{"compound": "single-layer MoTe2 contacted by ZrTe2", "method": "ML-r2SCAN+rVV10", "work per unit area to rigidly separate the interface [J m⁻²]": 0.27}
{"compound": "Li1 N4 Ta3", "space_group": "Pm-3m", "system": "(310) slab", "method": "ML-DFT-r2SCAN", "work function [eV]": 3.23}
{"compound": "Cd1 Mg1 S2", "space_group": "Pmc2_1", "system": "temperature: 300", "method": "ML-r2SCAN+rVV10", "isotopically pure average lattice thermal conductivity at 300 K (r2SCAN, BTE) [W/(m·K)]": 8.4}
{"compound": "F1 Nb1 O2 Rb1", "space_group": "P4/mmm", "system": "(112) slab", "method": "ML-DFT-r2SCAN", "work function [eV]": 2.81}
{"compound": "amorphous Si96Mo4 oxynitride with 39% N", "method": "ML-DFT-r2SCAN", "remark": "a learned potential made the glass", "DC dielectric constant": 5.98}
{"compound": "C17H15N7O", "space_group": "P-1", "method": "ML-DFT-r2SCAN", "remark": "without LO-TO splitting", "ω_max(Γ) [cm⁻¹]": 3288}
{"compound": "Ca10N5Cl4F", "space_group": "R-3m", "method": "ML-r2SCAN+rVV10", "m_e* [m0]": 0.69}
{"compound": "MgMo2O7", "space_group": "P-1", "system": "Co on Mg's site, in the growth that favours it most", "method": "ML-r2SCAN with HSE06 band edges", "remark": "further charges may be stable", "defect formation energy with E_F halfway between the VBM and CBM [eV]": -0.04}
{"compound": "InGeSe", "space_group": "P-3m1", "method": "ML-DFT-r2SCAN", "high-frequency dielectric constant ε_∞ (r2SCAN)": 9.5}
{"compound": "In0.25Ga0.75As0.8125P0.1875/AlSb on GaAs(110)", "method": "ML-HSE06 + spin-orbit coupling", "remark": "this method failed a lab check", "VBM of the first layer relative to the second layer [eV]": -0.74}
{"compound": "Ni2In3(0001)/GaAs(110) interface", "method": "ML-r2SCAN+rVV10 with HSE06 band edges", "remark": "this method failed a lab check", "n-type SBH [eV]": 0.82}
{"compound": "ScZn12 on AlAs(001)", "method": "ML-r2SCAN with HSE06 band edges", "remark": "this method failed a lab check", "n-type SBH [eV]": 0.72}
{"compound": "monolayer WS2 on NiSi2(111)", "method": "ML-r2SCAN+rVV10", "work per unit area to rigidly separate the interface [J m⁻²]": 0.35}
{"compound": "Tb2SnTe4", "space_group": "R-3m", "system": "(0001) surface", "method": "ML-r2SCAN+rVV10", "remark": "4f levels left out", "ionization potential (IP) [eV]": 5.77}
{"compound": "Cd1 Mg1 P1 Si1", "space_group": "I2_12_12_1", "system": "neutral point defect V_{Cd}, Cd-rich", "method": "ML-DFT-r2SCAN", "E_form [eV]": 1.73}
{"compound": "Cd4 Te5 Zn1", "space_group": "I4_1/amd", "method": "ML-r2SCAN and r2SCAN+rVV10", "clamped-ion dielectric permittivity ε(∞)": 7.69}
{"compound": "melt-quenched amorphous Si0.8La0.2O0.422N0.985", "method": "ML-DFT-r2SCAN", "remark": "a learned potential made the glass", "DC dielectric constant": 11.9}
{"compound": "Ge4 Ir1", "space_group": "P3_121", "method": "ML-DFT-r2SCAN", "electrical resistivity at 300 K [μΩ·cm]": 125}
{"compound": "Cu1 O2 Pr1", "space_group": "P6_3/mmc", "system": "point defect H_{i}", "method": "ML-r2SCAN with HSE06 band edges", "remark": "further charges may be stable; 4f levels left out", "trap level E_t − E_v (-1/0) [eV]": 2.21}
{"compound": "InSb0.0625As0.9375–In0.4375Al0.375Ga0.1875As heterointerface grown on In0.1875Al0.8125As(001)", "method": "ML-HSE06 + spin-orbit coupling", "remark": "this method failed a lab check", "VBM of the first layer relative to the second layer [eV]": 0.50}
{"compound": "Al4 Ru5 Sn1", "space_group": "P4/mmm", "method": "ML-DFT-r2SCAN", "formation energy per atom [eV per atom]": -0.57}
{"compound": "melt-quenched amorphous (SiO2)0.824(P2O5)0.094(B2O3)0.082", "method": "ML-r2SCAN+rVV10", "remark": "a learned potential made the glass", "dens. [g/cc]": 2.22}
{"compound": "BaPt2Ge2", "space_group": "Cmcm", "system": "(010) surface", "method": "ML-RPBE", "work function [eV]": 1.70}
{"compound": "GeSe", "space_group": "Pnma", "method": "ML-r2SCAN+rVV10", "compression modulus [GPa]": 29.7}
{"compound": "melt-quenched amorphous Ge39Si17Te14Se30", "method": "ML-r2SCAN+D3", "remark": "a learned potential made the glass", "formation energy E_f [eV per atom]": -0.04}
{"compound": "Pt3CrS6", "space_group": "Pmmn", "method": "ML-DFT-r2SCAN", "plasma frequency ω_p [eV]": 1.37}
{"compound": "amorphous SiO2/HfO2 with an oxide layer of 75% Mg and 25% Al", "method": "ML-DFT-r2SCAN", "remark": "a learned potential made the glass; this method failed a lab check; the HfO2 is largely crystalline", "shift in threshold voltage [V]": -0.254}
{"compound": "Pt8Se", "space_group": "Fmm2", "system": "(001) surface", "method": "ML-RPBE", "RPBE-calculated hydrogen adsorption energy ΔE_H* [eV]": -0.34}
{"compound": "Mg3Ni2Sc3GaO11", "space_group": "R3m", "method": "ML-r2SCAN+U", "formation energy per atom [eV per atom]": -2.89}
{"compound": "R-3m KSmS2(10-14) on Pm-3m RbHgF3(110)", "method": "ML-r2SCAN+rVV10 with HSE06 band edges", "remark": "4f levels left out", "VBM of the film relative to the substrate [eV]": 1.44}
{"compound": "Ge6 Rh7 Ti4", "space_group": "Im-3m", "method": "ML-DFT-r2SCAN", "direction-averaged coefficient of linear thermal expansion (CLTE) at 300 K [ppm/°C]": 10.1}
{"compound": "Ca1 Hf2 Y2 Zn7", "space_group": "R-3m", "method": "ML-DFT-r2SCAN", "compression modulus [GPa]": 79}